crystal & method & areal energy density of the interface [J m-2] \\
\hline
Ti2N/Ga2AsSb (001) & ML-r²SCAN & 0.86 \\
MgEr/Ge (100) & ML-r²SCAN & -1.67 \\
Nb4N5 on AlGaAs2(001) & ML-r²SCAN & 1.41 \\
FeCo2Al/AlGaN2 (000-1) & ML-r²SCAN & 2.78 \\